Estimates, from a fitted model

# ML-estimated energy gap [electronvolts]; ML-estimated total thermal conductivity [W/m·K]
Br0.01Cl0.99: 3.3 1.15
Cs2AgBiBr1.33I4.67: 2.0 0.281
Mn0.3Zn0.7SiN2: 3.9 9.5
Al2 Ca3 P4: 2.0 3.19
Mn3Fe2CuTe6: 0.70 1.97
Ge1 O7 Rb1 Sb3 (Pna21): 3.4 1.31
Ge2 Si1: 1.0 50
Ba3 S5 Sn1: 2.6 0.88
Cs4ZnBi2Br2O11: 3.5 0.62
CsAgF2: 4.0 0.69
Cu1 La4 O7: 2.1 3.37
Ba1 Cu1 Ga1 S3: 2.6 1.00
Cl4 Hg1 Rb2: 3.8 0.62
Bi1 La1 O8 V2: 2.6 1.69
Pr3Si2S8I0.92Br0.08 (C2/c): 2.9 0.85
Ga1 Na1 Se1 Te1: 2.0 1.22
Sb2 Se4 Yb1: 0.63 0.81
Cd0.4Ni0.6O: 2.7 8.2
Al2 Ba1 S4 (Pnma): 4.9 1.86
Cu1.85Zn0.6534Mg0.0066Cd0.44SnS4.1: 1.4 2.70
Na2Mn0.15Ni0.85GaF7: 5.3 2.14
Li1 P2 S6 Sm1: 2.7 1.01
YSeB0.8Sc0.2O2: 2.9 2.93
Ca2As1.1Sb0.9S5: 1.9 1.02
Na0.75Ag0.25ScSe2S6: 1.8 1.21
O8 S2 Sb1 Y1: 4.9 1.75
KP2S7Y: 3.0 1.09
SnS1.53Se0.47: 1.9 3.47
Cs3Nd0.78Sb1.22Cl9: 3.3 0.337
Hg1 K2 Te2: 1.9 0.66
Ba3Ta1.97Os0.03ZnO9: 3.9 2.52
K6Nb0.95Ta0.05As3O: 1.4 0.82